Calculated results with some random noise added

Crystal & Symmetry & Case & Method & Remark & Result \\
\hline
zircon-type HfSiO₄ & - & Ti-H pair (Ti_Hf–Hᵢ) & approximate HSE06 & - & binding energy Eb for (Ti_Hf-Hᵢ)• from Ti_Hf× + Hᵢ• (energy cost of separating the pair) -0.09 eV \\
HfZrO4 & Pc & N on O's site next to Y on Zr's site, an ordered alloy & approximate HSE06 & - & binding energy Eb for (N_O-Y_Zr)••• from N_O•••• + Y_Zr′ (energy cost of separating the pair) 1.01 eV \\
monoclinic ZrO₂ & - & La-Ta pair (LaZr–TaZr) & approximate HSE06 & - & (0/+1) level relative to the valence band maximum 0.55 eV \\
wurtzite AlN & - & v_Al-mediated Sc_Al diffusion, -3 charge state & approximate r2SCAN & - & migration barrier in the (0 0 1) plane 2.18 eV \\
o-HfO₂ & Pca2₁ & F-N pair (FO–NO) & approximate HSE06 & F_O–N_O(+5) may not be converged & (+4/+5) level relative to the valence band maximum 0.45 eV \\
beta-Si₃N₄ & - & Si vacancy defect (VSi) & approximate HSE06 & v_Si can rearrange into a lower defect & (-3/-2) level relative to the valence band maximum 2.8 eV \\
zinc blende GaAs & - & Ga-Sn pair (GaAs–SnGa) & approximate HSE06 & Ga_As–Sn_Ga(0) can rearrange into a lower defect & binding energy Eb for (Ga_As-Sn_Ga)× from Ga_As′ + Sn_Ga• (energy cost of separating the pair) 0.73 eV \\
2H-WS₂ & P6₃/mmc & vacancy-H pair (v_W–Hᵢ) & approximate HSE06 & - & binding energy Eb for neutral defects (energy cost of separating the pair) 2.76 eV \\
rutile GeO₂ & - & v_Ge-mediated Nb_Ge diffusion, -3 charge state & approximate HSE06 & - & Em along [0 0 1] 4.48 eV \\
zinc-blende SiGe & F-43m & B on Ge's site next to Sn on Ge's site, an ordered alloy & approximate HSE06 & B_Ge–Sn_Ge(-1) can rearrange into a lower defect; Sn_Ge(0) can rearrange into a lower defect & binding energy Eb for Fermi energy at the conduction band edge (energy cost of separating the pair) -0.13 eV \\
zinc-blende CdTe & F-43m & vacancy of Cd next to a vacancy of Cd & approximate HSE06 & v_Cd–v_Cd(0) can rearrange into a lower defect; the host may rearrange around v_Cd–v_Cd(0); v_Cd–v_Cd can rearrange into a lower defect & binding energy Eb for neutral defects (energy cost of separating the pair) 1.16 eV \\
diamond cubic Si & Fd-3m & Sb on Si's site next to Zn on Si's site & approximate HSE06 & - & (-1/0) level relative to the valence band maximum 0.84 eV \\
rutile TiO₂ & P4₂/mnm & vacancy-H pair (v_Ti–Hᵢ) & approximate HSE06 & sensitive to the host's soft mode; the host may rearrange around v_Ti–H_i(+1); the host may rearrange around v_Ti(0) & binding energy Eb for (v_Ti-Hᵢ)• from v_Ti× + Hᵢ• (energy cost of separating the pair) 0.69 eV \\
wurtzite GaN & P6₃mc & Mg-F pair (Mg_Ga–Fᵢ) & approximate HSE06 & Mg_Ga–F_i can rearrange into a lower defect; F_i can rearrange into a lower defect & binding energy Eb for (Mg_Ga-Fᵢ)× from Mg_Ga′ + Fᵢ• (energy cost of separating the pair) 1.14 eV \\
monoclinic ZnGaInO₄ & P2/m & Sn-O pair (Sn_In–Oᵢ), an ordered alloy & approximate HSE06 & Sn_In–O_i(-1) is lower with its parts further apart & binding energy Eb for (Sn_In-Oᵢ)′ from Sn_In• + Oᵢ′′ (energy cost of separating the pair) 0.28 eV \\
β-Ga₂O₃ & - & interstitial Pd diffusion, +2 charge state & approximate r2SCAN & - & Em along [0 1 0] 1.18 eV \\
4H-SiC & - & Cl-P pair (ClC–PSi) & approximate HSE06 & - & binding energy Eb for (Cl_C-P_Si)× from Cl_C′ + P_Si• (energy cost of separating the pair) 1.09 eV \\
hexagonal La₂O₃ & - & Si-Si pair (SiLa–SiLa) & approximate HSE06 & the host may rearrange around Si_La–Si_La(-2) & (-2/0) level relative to the valence band maximum 4.45 eV \\
hexagonal BN & - & C-H pair (C_N–Hᵢ) & approximate HSE06 & C_N–H_i(-2) is lower with its parts further apart & binding energy Eb for (C_N-Hᵢ)′′ from C_N′ + Hᵢ′ (energy cost of separating the pair) -0.95 eV \\
diamond-cubic C & - & interstitial Mg diffusion, +2 charge state & approximate r2SCAN & - & E_mig for 3D diffusion 1.95 eV \\
alpha-Al2O3 & R-3c & Ca on Al's site next to Mg on Al's site & approximate HSE06 & - & (-2/-1) level relative to the valence band maximum 2 eV \\
cuprite Cu₂O & - & interstitial P diffusion, +1 charge state & approximate HSE06 & At the highest saddle the closed shell isn't the lowest electronic state & E_mig for 3D diffusion 0.8 eV \\
C-type Sc₂O₃ & - & Si-vacancy pair (SiSc–VSc) & approximate HSE06 & the host may rearrange around Si_Sc–v_Sc(+2); the host may rearrange around v_Sc(+1) & binding energy Eb for (Si_Sc-v_Sc)•• from Si_Sc• + v_Sc• (energy cost of separating the pair) 0.98 eV \\
ZnSe & F-43m & In migration by the vacancy mechanism, zinc-blende, on Zn's site, paired with a vacancy of Zn, charge -1 & approximate r2SCAN & - & E_mig for 3D diffusion 1.04 eV \\
2H-WSe2 & P63/mmc & N on Se's site next to Nb on W's site & approximate HSE06 & - & (-1/0) level relative to the valence band maximum 0.47 eV \\
alpha-quartz SiO₂ & P3₂21 & S-Li pair (S_O–Liᵢ) & approximate HSE06 & S_O–Li_i(+1) is lower with its parts further apart & binding energy Eb for Fermi energy at mid-gap (energy cost of separating the pair) -0.64 eV \\
bixbyite In₂O₃ & - & Ga-Zr pair (GaIn–ZrIn) & approximate HSE06 & - & binding energy Eb for (Ga_In-Zr_In)• from Ga_In× + Zr_In• (energy cost of separating the pair) 0.22 eV \\
zinc blende GaP & - & interstitial Pd diffusion, neutral & approximate r2SCAN & - & E_mig for 3D diffusion 0.67 eV \\
rhombohedral AlLaO₃ & - & Hf-N pair (HfAl–NO) & approximate HSE06 & - & binding energy Eb for Fermi energy at mid-gap (energy cost of separating the pair) 0.84 eV \\
wurtzite BeO & - & interstitial N diffusion, -1 charge state & approximate r2SCAN & - & E_mig for 3D diffusion 1.64 eV \\
2H-MoS₂ & P6₃/mmc & substitutional Cl on the S site (ClS) & approximate HSE06 & - & (0/+1) level relative to the valence band maximum 1.67 eV \\
zinc blende InP & - & interstitial Ni diffusion, +1 charge state, unpaired electrons: 1 & approximate r2SCAN & - & E_mig for 3D diffusion 0.35 eV \\